CaY2Se2S2 (P2/m) | ML-r2SCAN+rVV10 and r2SCAN | total infrared intensity: 2998 km/mol
TlAlF4 (P4/mmm) | ML-r2SCAN and HSE06 | total infrared intensity: 2060 km/mol
Li4SeO5 (C2/c) | ML-r²SCAN | total infrared intensity: 4982 km/mol
CuMnF6 (copper manganese fluoride) (P-1) | ML-r2SCAN and HSE06 | total infrared intensity: 2937 km/mol
BaAl4O7 (barium aluminum oxide) (Pmn21) | ML-r²SCAN | total infrared intensity: 7475 km/mol
cesium orthoborate (Cs3BO3) (R-3c) | ML-r²SCAN | total infrared intensity: 3845 km/mol
LaScTl2Se4 (lanthanum scandium thallium selenide) (P2/m) | ML-r2SCAN+rVV10 and r2SCAN | total infrared intensity: 2722 km/mol
Sr2Ti3O8 (strontium titanium oxide) (C2/m) | ML-r²SCAN | total infrared intensity: 16302 km/mol